Machine-learning estimates, not calculations

ML-r2SCAN+rVV10 predicts that a film of CaAg(111) on NdZn(110) has a work of separation of 1.6 J m-2.

ML-r2SCAN+rVV10 gives Pm-3m HfRu(111) on F-43m BeTe(110) (remark: this method failed a lab check: work of separation) a work of separation of 2.1 J m-2.

ML-r2SCAN+rVV10 gives a film of Si₂CN₄(100) on RbHoO₂(10-14) a work of separation of 1.2 J m-2.

ML-r2SCAN+rVV10 predicts that a film of Zr₅Si₃(10-10) on K₂PtS₂(001) (remark: this method failed a lab check: work of separation) has a work of separation of 0.4 J m-2.

ML-r2SCAN+rVV10 gives Pnma GaO2H(100) on P42/mnm MgSb2O6(001) a work of separation of 1 J m-2.

ML-r2SCAN+rVV10 predicts that a film of PdHg(110) on Li(110) has a work of separation of 2.1 J m-2.

ML-r2SCAN+rVV10 gives a film of CdBr₂(0001) [4H polytype] on MoSe₂(0001) a work of separation of 0.2 J m-2.

ML-r2SCAN+rVV10 gives a film of Ru₄Si₃(010) on ThIr₅(10-10) a work of separation of 4.2 J m-2.

ML-r2SCAN+rVV10 gives a film of Nb₅Te₄(110) on PtSe₂(0001) a work of separation of 0.4 J m-2.

ML-r2SCAN+rVV10 gives a film of LaZn(110) on Pt₃Ge₂(100) a work of separation of 3.4 J m-2.

ML-r2SCAN+rVV10 predicts that a film of Nb₂AlC(0001) on La₂O₂Te(103) (remark: this method failed a lab check: work of separation) has a work of separation of 1.9 J m-2.

ML-r2SCAN+rVV10 gives a film of TiSe₂(0001) on Ag₂MoO₄(110) (remark: this method failed a lab check: work of separation) a work of separation of 0.5 J m-2.

ML-r2SCAN+rVV10 predicts that a film of YPt₃(110) on FePt(100) has a work of separation of 4.1 J m-2.

ML-r2SCAN+rVV10 predicts that a film of YBO₃(100) on PdS(110) has a work of separation of 0.7 J m-2.

ML-r2SCAN+rVV10 gives Im-3m Na(110) on Cmc21 WP2(010) a work of separation of 1.4 J m-2.

ML-r2SCAN+rVV10 predicts that a film of ZnAl₂Te₄(100) on MgSiAs₂(101) has a work of separation of 0.6 J m-2.